Machine-learning estimates.

1. Ca3CdTi4O12 [Im-3m]: ML-HSE06 predicted electronic band gap 3.64 eV